crystal; space group; case; theory; work function [eV]
Cs2C12Te3; P2/m, #10; (121) slab; ML-r2SCAN+rVV10; 3.5
YCu3Al2; P-3m1; (10-11) surface; ML-DFT-r2SCAN; 3.7